Estimates, from a fitted model

ML-estimated maximum zone-centre phonon frequency [cm⁻¹]:
GdInNi: 203
LiCl0.92Br0.08: 231
Na2TeCl6 (Fm-3m): 300
La5Cd2O12: 620
GePdCl4 (Pbcn): 423
Ce2Gd4MnNiO12: 671
Na7Sb7Pb2F32: 511
Al7H12Cl2: 2018
PbCl: 152
Cs7PN4: 797
Ga2CuS4: 378
Ga6Co3Bi2Ir2O19: 740
SrZr(SiO3)3: 1091
NdPtO2: 578
Tl9CrTe6: 172
NdYO4: 777